- Nb3Tc (space group Fm-3m, No. 225): ML-PBEsol + SOC resistivity ρ at 300 K 8.3 uOhm cm
- HfScTe2 (space group Ibam, No. 72): ML-r2SCAN resistivity ρ at 300 K 84 uOhm cm
- ScZr6N8 (space group Fm-3m, No. 225): ML-r2SCAN resistivity ρ at 300 K 18.1 uOhm cm
- Sn2GeSe3 (space group Immm, No. 71): ML-r2SCAN resistivity ρ at 300 K 64 uOhm cm
- La8Mg3Co9Cu3Ag (space group Pmm2, No. 25): ML-r2SCAN resistivity ρ at 300 K 122 uOhm cm
- La15B5Se16S4 (space group P3m1): ML-r2SCAN resistivity ρ at 300 K 108 uOhm cm
- LaY3Se4 (space group Pm-3m, No. 221): ML-r2SCAN resistivity ρ at 300 K 30.9 uOhm cm
- pyrite-type iridium ditelluride: ML-r2SCAN resistivity ρ at 300 K 45.4 uOhm cm
- GaPdIn (space group Pnma, No. 62): ML-r2SCAN resistivity ρ at 300 K 15.2 uOhm cm
- Ba2GaGeSi2 (space group Immm, No. 71): ML-PBEsol resistivity ρ at 300 K 59 uOhm cm
- CuAg2Te2S (space group P-42m): ML-r2SCAN resistivity ρ at 300 K 62 uOhm cm
- ZrTi2ZnGe2Au (space group R3, No. 146): ML-r2SCAN resistivity ρ at 300 K 78 uOhm cm
- SmGaSn (space group P-62m, No. 189): ML-r2SCAN resistivity ρ at 300 K 48 uOhm cm
- K2Lu4Sc5Mn2Se5 (space group Pm): ML-r2SCAN resistivity ρ at 300 K 114 uOhm cm
- Ta4Cr2Sb (space group Fd-3m, No. 227): ML-r2SCAN resistivity ρ at 300 K 104 uOhm cm
- ScNi6P4 (space group P-6m2): ML-r2SCAN resistivity ρ at 300 K 51 uOhm cm